crystal & symmetry & functional & m$_h$* [m_0] \\
\hline
NaYb2Ni2AgF12 & P3m1 & ML-r2SCAN+U & 16.8 \\
monoclinic BaLaAuTe$_2$S & P2$_1$, monoclinic & ML-r2SCAN+rVV10 & 0.64 \\
Tl3La2YS6 & C2/m & ML-r2SCAN+rVV10 & 0.41 \\
triclinic C$_{15}$H$_{21}$NO$_2$ & P-1, triclinic & ML-r2SCAN & 11.4 \\
monoclinic Fe$_3$BP$_8$H$_{24}$N$_4$O$_{32}$ & C2/c, monoclinic & ML-r2SCAN+U & 15.1 \\
Ag2SiF6 & C2/c & ML-r2SCAN & 9.6 \\
monoclinic KBa$_5$PaTa$_6$V$_6$O$_{38}$ & C2/c, monoclinic & ML-r2SCAN & 10.0 \\
orthorhombic BaP & Pbca, orthorhombic & ML-r2SCAN+rVV10 & 0.87 \\
monoclinic YScPa$_2$Te$_8$ & C2/m, monoclinic & ML-r2SCAN+rVV10 & 0.64 \\
trigonal InGa$_3$S$_4$ & P3m1, trigonal & ML-r2SCAN+rVV10 & 0.60 \\
tetragonal CaCuF$_4$ & I4$_1$/a, tetragonal & ML-r2SCAN & 30.1 \\
orthorhombic TiNbSbO$_6$ & Pna2$_1$, orthorhombic & ML-r2SCAN & 1.99 \\
monoclinic K$_2$HfO(P$_2$O$_7$) & P2$_1$/c, monoclinic & ML-r2SCAN+U & 20.4 \\
triclinic NaLaSi$_2$O$_6$ & P-1, triclinic & ML-r2SCAN & 6.5 \\
tetragonal K$_3$NaSn$_3$Se$_8$ & P4/nbm, tetragonal & ML-r2SCAN+rVV10 & 1.69 \\
monoclinic KBrCl$_6$ & C2/m, monoclinic & ML-r2SCAN+rVV10 & 2.15 \\